# Predictions of a model fitted to DFT for known or invented materials (not first-principles results)

According to ML-r2SCAN+rVV10, a (100)-oriented SiGeS4 surface (I-4) has an IP of 6.35 eV.
According to ML-r2SCAN+U, a (11-1)-oriented Cr2Ba3O8 surface (C2/c) has an IP of 3.15 eV.